According to ML-r2SCAN+rVV10 with HSE06 band edges, a cubic MgIn2S4 (100)/cubic CdTe (110) heterostructure has a valence offset (film less substrate) of -1.70 eV.

At the ML-r2SCAN+rVV10 with HSE06 band edges level, a trigonal Cs2PtC2 (11-20)/hexagonal Na3Sb (0001) heterostructure shows a valence offset (film less substrate) of -0.19 eV.

At the ML-r2SCAN+rVV10 with HSE06 band edges level, a cubic AlSb (110)/tetragonal AlInP2 (100) [zincblende (110)] heterostructure shows a valence offset (film less substrate) of 0.65 eV.

At the ML-r2SCAN+rVV10 with HSE06 band edges level, a tetragonal SrWO4 (101)/tetragonal CuInSe2 (110) heterostructure shows a valence offset (film less substrate) of -2.96 eV.

According to ML-r2SCAN+rVV10 with HSE06 band edges, an orthorhombic Sr2Nb2O7 (010)/hexagonal Ca5P3O12F (10-11) heterostructure has a valence offset (film less substrate) of -0.10 eV.

At the ML-r2SCAN+rVV10 with HSE06 band edges level, Fm-3m SrO(100) on P63/mmc K3As(0001), fit 2 shows a valence offset (film less substrate) of -2.28 eV.

At the ML-r2SCAN+rVV10 with HSE06 band edges level, a cubic MgSe (100)/cubic BaSnO3 (110) heterostructure, fit 2 shows a valence offset (film less substrate) of 2.37 eV.

At the ML-r2SCAN+rVV10 with HSE06 band edges level, a cubic GaN (110)/monoclinic GdNbO4 (010) heterostructure (remark: 4f levels left out) shows a valence offset (film less substrate) of 1.86 eV.

At the ML-r2SCAN+rVV10 with HSE06 band edges level, P4/nmm PbClF(001) on F-43m AlAs(111)A shows a valence offset (film less substrate) of -2.91 eV.

According to ML-r2SCAN+rVV10 with HSE06 band edges, a cubic Hg3S2Cl2 (100)/cubic InP (100) heterostructure has a valence offset (film less substrate) of -1.43 eV.

At the ML-r2SCAN+rVV10 with HSE06 band edges level, a monoclinic Ba3As14 (010)/cubic InP (110) heterostructure shows a valence offset (film less substrate) of -0.19 eV.

At the ML-r2SCAN+rVV10 with HSE06 band edges level, an orthorhombic V2MoO8 (010)/hexagonal MoSe2 (0001) heterostructure shows a valence offset (film less substrate) of -1.85 eV.

According to ML-r2SCAN+rVV10 with HSE06 band edges, a hexagonal InGaO3 (0001)/cubic NbFeSb (110) heterostructure has a valence offset (film less substrate) of -3.02 eV.

At the ML-r2SCAN+rVV10 with HSE06 band edges level, a tetragonal AgInTe2 (110)/hexagonal MgTe (10-10) heterostructure shows a valence offset (film less substrate) of 0.80 eV.

At the ML-r2SCAN+rVV10 with HSE06 band edges level, a tetragonal LaOCl (001)/cubic SrSe (100) heterostructure shows a valence offset (film less substrate) of -2.73 eV.

According to ML-r2SCAN+rVV10 with HSE06 band edges, an orthorhombic GeS (001)/tetragonal CuGaSe2 (110) heterostructure has a valence offset (film less substrate) of -0.08 eV.